ML-r²SCAN predicts that trigonal AlNO4 (space group P3121) (at T = 300 K) has a tunnelling percent of conductivity of 22.5.
ML-r²SCAN + SOC gives monoclinic Ca(BF4)2 (space group C2/m) a conduction spin splitting coefficient α of 0.0000 eV Å.